Estimates for ideal, clean interfaces

Task: estimate the ML-estimated r2SCAN+rVV10 result for a tetragonal Mo2B (211)/tetragonal Ba3In2O6 (001) stack (remark: this method failed a lab check: work of separation).
Answer: W_sep 1.66 J/m^2

Task: estimate the ML-estimated r2SCAN+rVV10 result for a rhombohedral NaYS2 (0001)/trigonal SrZn2P2 (0001) stack.
Answer: W_sep 0.75 J/m^2

Q: What does ML-estimated r2SCAN+rVV10 give for a hexagonal Hf (10-11)/L12 ThRh3 (110) stack?
A: The W_sep is 5.65 J/m^2.

Task: estimate the ML-estimated r2SCAN+rVV10 result for a tetragonal W2B (101)/orthorhombic BaSiN2 (010) stack (remark: this method failed a lab check: work of separation).
Answer: W_sep 0.82 J/m^2

Q: What does ML-estimated r2SCAN+rVV10 give for a CsCl-type HoHg (110)/orthorhombic Sr2SnS4 (100) stack (remark: this method failed a lab check: work of separation)?
A: The W_sep is 1.8 J/m^2.

Task: estimate the ML-estimated r2SCAN+rVV10 result for a tetragonal CuAu (101)/tetragonal SnO2 (110) stack (remark: this method failed a lab check: work of separation).
Answer: W_sep 1.38 J/m^2

Q: What does ML-estimated r2SCAN+rVV10 give for an orthorhombic ZrGe2 (010)/c-BN (110) stack (remark: this method failed a lab check: work of separation)?
A: The W_sep is 1.89 J/m^2.

Task: estimate the ML-estimated r2SCAN+rVV10 result for a tetragonal GeO2 (100)/trigonal BaMg2As2 (10-11) stack.
Answer: W_sep 0.73 J/m^2